{"compound": "amorphous Sb27Ge20Sn10Se43", "method": "ML-r2SCAN+rVV10", "remark": "a learned potential made the glass", "Young's modulus [GPa]": 27.9}
{"compound": "LaSi2 on CdS(0001)", "method": "ML-r²SCAN", "interfacial energy σ [J m⁻²]": -1.54}